Pd2As2O7 [C2/m], Cl_O defect | ML-r²SCAN with HSE06 band edges (remark: further charges may be stable) | (+/0) thermodynamic transition level above the valence band edge: 1.63 eV
PtBi on InAlAs2(110) | ML-DFT-r2SCAN | areal energy density of the interface: 0.49 J/m²
Fm-3m TiC(100) on Pbcn Rh2O3(001) | ML-r²SCAN+rVV10 with HSE06 band edges (remark: this method failed a lab check) | ΦBn: 0.98 eV
ZnGa2Te4 [I-4], (101) face | ML-DFT-r2SCAN | E_surf: 0.40 J/m²
Ti-terminated Ti2GaC(0001)/Pb(111) interface | ML-r²SCAN+rVV10 (remark: this method failed a lab check) | work of separation: 2.79 J/m²
GaSb/GaAsSb (81.25% Sb), coherently strained to (001)-oriented InP | ML-HSE06 + SOC (remark: this method failed a lab check) | valence band lineup (GaSb measured from GaAs0.1875Sb0.8125): 0.15 eV
CdN2F2 [Cm] | ML-r²SCAN+rVV10 | bulk elastic modulus: 22.8 GPa
AlSb/In0.875Al0.125As0.25P0.75, coherently strained to (001)-oriented In0.375Al0.625As | ML-HSE06 + SOC (remark: this method failed a lab check) | valence band lineup (AlSb measured from In0.875Al0.125As0.25P0.75): 0.88 eV
C8H8I2N4O2Re [C2/c] | ML-DFT-HSE06 | predicted Eg: 2.24 eV
Ti solute in hcp Co at 900 K | ML-DFT-r2SCAN | intergranular segregation free energy: -0.30 eV
TiCu on top of 6H-SiC(0001) | ML-r²SCAN with HSE06 band edges (remark: this method failed a lab check) | ΦBn: 0.94 eV
Hf2Ni on top of SiGe(100) | ML-r²SCAN with HSE06 band edges (remark: this method failed a lab check) | ΦBn: 0.53 eV